Estimates, from a fitted model

# ML-estimated energy gap [eV]; ML-estimated heat of formation [eV/atom]; ML-estimated Debye temperature θ_D [K]; ML-estimated Vickers hardness [GPa]
Li2SiSeO6 (#146), 5.41, -2.01, 621, 4.78
Cs3InAs2, 1.11, -0.57, 119, 1.26
Rb3In2P3S12, 2.67, -0.85, 201, 1.38
Be4Sn2H2O9, 4.75, -2.30, 608, 8.4
Mn1.8FeNi0.2SbO6, 1.70, -1.81, 521, 9.1
YIrS3, 1.35, -1.37, 311, 5.7
K2Rb3Fe3S7O28, 2.58, -1.83, 366, 3.69
Ba2MnSeO6, 2.27, -2.29, 357, 5.8
Ba3Al2Se6, 3.00, -1.83, 191, 2.14
Cs2.85Rb0.15TaS4, 3.42, -1.48, 132, 1.00
K12Ce2Hg3Cl24, 3.37, -2.03, 171, 0.64
CsRb2As, 0.86, -0.45, 129, 0.60
Co10Si0.3Ge2.7O16, 3.00, -1.58, 528, 8.4
Ba3AlS4I (#62), 3.79, -2.12, 218, 2.26
K4ZnInP3, 1.49, -0.55, 246, 2.15
Ba3TlS4Br0.7Cl0.3, 2.66, -1.87, 185, 1.55